Neither calculated nor measured, every value below is a machine-learned model's estimate of what the named method would find. Some random noise has been added.

The binding energy (drop in energy from two distant neutral defects to one neutral pair) for Li on the Ge sublattice in the first coordination shell of As occupying one Ge site in Ge (Fd-3m), according to ML-estimated HSE06, is 1.56 eV.
If ML-estimated HSE06 is used for a monovacancy with three C substituted in its first shell in Ge (Fd-3m) after capturing the Cu_i defect, the resulting interstitial detachment energy (cost of moving the added interstitial far from the cluster, all species neutral) is 3.4 eV.
The value we adopt for the ML-estimated HSE06 complex binding energy (sum of the two neutral formation energies minus that of the neutral pair) of substitutional W on the Si site and an interstitial Zr atom on neighbouring sites in SiGe is about 2.1 eV.
Note that the ML-estimated HSE06 capture energy (drop in energy on adding one neutral interstitial to the neutral cluster) for the complex formed when H at an interstitial site joins the BeV cluster in germanium is about 2.1 eV.
In the ML-estimated HSE06 description of an interstitial F atom with interstitial F as its nearest neighbour in Si, the pairing energy (isolated neutral defects minus neutral pair, positive if bound) is about 1.4 eV.
If ML-estimated HSE06 is used for Ni at an interstitial site added to the vacancy-dopant cluster Ga3V in Si, the resulting interstitial detachment energy (cost of moving the added interstitial far from the cluster, all species neutral) is 2.1 eV.
When substitutional Bi as a nearest neighbour of a single Ru interstitial in Ge (Fd-3m) is treated with ML-estimated HSE06, the pairing energy (isolated neutral defects minus neutral pair, positive if bound) is 0.3 eV.
The value we adopt for the ML-estimated HSE06 total binding energy (neutral cluster relative to all its separate neutral parts, positive if bound) of the dopant-decorated vacancy SeAlV in germanium is 3.3 eV.
Going by ML-estimated HSE06, the pair binding energy for one Ru atom in place of a host Si atom and the Ga_Si substitutional defect side by side in silicon (remark: all defects neutral) should be 0.2 eV.
If ML-estimated HSE06 is used for one W atom in place of a host Ge atom with one Mo atom in place of a host Ge atom as its nearest neighbour in Ge (Fd-3m), the resulting pairing energy (isolated neutral defects minus neutral pair, positive if bound) is 1.4 eV.
For a pair of adjacent defects in germanium comprising a substitutional La atom and one Co atom in an interstitial position, ML-estimated HSE06 gives the neutral-pair binding energy as about 1.96 eV.
The ML-estimated HSE06 functional places the total complex binding energy (summed formation energies of the neutral constituents minus that of the neutral cluster) for a single B2V defect in Si at 1.53 eV.
